Estimated by a model fitted to DFT

- zircon, ZrSiO4, one In atom in place of a host Si atom directly beside Fe at an interstitial site: estimated HSE06 (remark: shallow levels aren't counted) (0/-1) level measured from the valence band maximum 4.62 eV
- 4H-SiC (space group P63mc), Al on C's site next to P on C's site: surrogate HSE06 binding energy (positive if they attract) (Al_C(0) + P_C(+1) → Al_C–P_C(+1)) 0.14 eV